Every entry in this file is a machine-learned estimate of what the listed functional would return, not a calculated or measured result. Some random noise has been added.

The segregation energy (negative when the best interface site is more stable than a site inside the semiconductor) that ML-estimated r²SCAN assigns to In substituting for Si at an interface site in the TiGe₂/Si(111) stack (remark: an idealized interface) is -1.4 eV.
Note on Mo at an interstitial site placed at the a-Sn₀.₆Zn₀.₄O₁.₆-on-Si(100) interface (remark: an idealized interface; a learned potential made the glass): segregation energy with ML-estimated r²SCAN is 0.29 eV.
At the ML-estimated r²SCAN+rVV10 level, the work of separation (relaxed, with the impurity staying on whichever surface gives the lower energy) for Y₂Si₂O₇(110) (thortveitite structure) coated with Mo(110), with 12.6 atoms of C per square nanometre at the boundary (remark: this method failed a lab check: a work of adhesion's change between two substrates) is 0.40 J m⁻².
Method: ML-estimated HSE06; property: binding energy of the complex for neutral pair from neutral constituents (> 0 is attractive); structure: substitutional copper adjacent to substitutional tin in diamond-cubic Ge; value: 0.2 eV.
In ML-estimated HSE06, the stepwise interstitial binding energy associated with interstitial vanadium bound to a complex of one vacancy and one Bi on adjoining lattice sites in diamond cubic Si (Fd-3m) (remark: all defects neutral) is 2.37 eV.
For the Nb_i defect at the buried interface of Ti₂Pd₃ (relaxed from COD 1522188)-covered SiGe(100) (remark: an idealized interface), the ML-estimated r²SCAN best-site segregation energy (interface minus semiconductor interior) is -2.04 eV.
Estimated relaxed work of separation (impurity left on the energetically preferred surface) for Ag(001) on ZrN(001) (rock salt structure) with 1.2e15 S atoms per square centimetre where the two meet (remark: not checked against measurements) (ML-estimated r²SCAN): about 0.7 J m⁻².
Note that the ML-estimated r²SCAN interfacial segregation energy for interstitial Co where Zn meets Si(100) (remark: an idealized interface) is -1.8 eV.
The work of separation (relaxed separated slabs minus the joined interface, per unit area, with the impurity on its preferred side) obtained with ML-estimated r²SCAN for the W(110)-on-HfC(001) (rock salt structure) interface carrying N at a dose of 3.5e14 cm^-2 (remark: not checked against measurements) is about 2.9 J m⁻².
Going by ML-estimated HSE06, the binding energy (positive if they attract) (between neutral defects) for the (Si_P + Mo_i) complex in zinc-blende gallium monophosphide (F-43m) should be about 2.3 eV.
Going by ML-estimated r²SCAN, the dopant segregation energy (best interface site relative to the semiconductor interior, negative if the interface is preferred) for Al on the Si sublattice located at the Si(100)/YAs boundary (remark: an idealized interface) should be -1.5 eV.
The predicted E$_{b}$ for neutral pair from neutral constituents (positive = bound) for a complex of substitutional Cd on the Si site and substitutional Sb on the O site (Cd$_\text{Si}$–Sb$_\text{O}$) in quartz (silicon(IV) oxide) (P3$_{2}$21, No. 154), using ML-estimated HSE06, is about 6.21 eV.
